# Values estimated by a neural network

[an ML model of a dielectric-dependent hybrid with spin–orbit coupling] β-Al0.25In0.25Ga1.5O3–β-Al1.25In0.5Ga0.25O3 heterointerface (substrate: β-Al0.5In0.25Ga1.25O3(010)) (remark: this method failed a lab check): hole barrier from the first layer into the second = 0.17 eV